Approximate values from a learned model for materials that may not exist

crystal  space group  method  absorption of a small sphere in water (700 to 1350 nm) [μm²/μm³]
Mn3Zn8FePd4  #160  ML-r2SCAN  5.15
Sr28MnCo8Ni21Ag7  #217  ML-r2SCAN  6.75
Ag2Rh3TeS6  #38  ML-r2SCAN  3.71
Hf6Mg3CoBi4P  #51  ML-r2SCAN+rVV10  4.72
AgV2  #129  ML-r2SCAN  3.57
MgPt3Au12  P4/mmm  ML-r2SCAN  4.82
Zr3Cu2Sc3  #189  ML-r2SCAN  4.74
IrFeGeIn  #216  ML-r2SCAN  5.21
Te5Ag2Bi5  #12  ML-r2SCAN+rVV10  3.44
IrSnBi  #166  ML-r2SCAN+rVV10  6.02
Mg5Ir4Al4  #87  ML-r2SCAN  5.12
Ba3SrBi4Sb3Pt8  #139  ML-r2SCAN+rVV10  6.61
TiMnTe  P4/nmm  ML-r2SCAN+rVV10  5.14
Ni2PdCu  #123  ML-r2SCAN  3.51
Sc3In3Ga6Ir2Pd4  #36  ML-r2SCAN  5.40
Pd3Cu3Al2  #47  ML-r2SCAN  3.95
Ir4Sb3Ge  #6  ML-r2SCAN  5.00
Ba4MnCoIr  #150  ML-r2SCAN  7.66
InIrMgZn  #119  ML-r2SCAN  6.74
Co2NiInC  #123  ML-r2SCAN  5.77
Hf3Ru3Pt2  #47  ML-r2SCAN  4.83
CaMg8  #139  ML-r2SCAN  1.60
La2Au9Zn3  #21  ML-r2SCAN  4.47
Mg8Si2In3  #65  ML-r2SCAN  3.98
Co2ZnGa  #139  ML-r2SCAN  5.57
PtAu2Al2  #129  ML-r2SCAN  3.96
Pa2FeCoSi2Ge2  #160  ML-r2SCAN  4.24
Ti2V3Al  #166  ML-r2SCAN  4.32
Y3HfMg18Ti2  #26  ML-r2SCAN  4.12
Pd2Te3S  #12  ML-r2SCAN+rVV10  4.11
NiPd8Cu2  C2/m  ML-r2SCAN  3.15
Y5SnP3  #193  ML-r2SCAN  8.01